Surrogate-model predictions

[estimated r2SCAN+rVV10] Fm-3m Ir(110) on I4/mmm Th2N2Te(102) (remark: this method failed a lab check: work of separation): W_sep = 2.3 J/m²
[estimated r2SCAN+rVV10] monoclinic Cu₂SiSe₃(010) on an orthorhombic Sb₂S₃(100) substrate: W_sep = 0.3 J/m²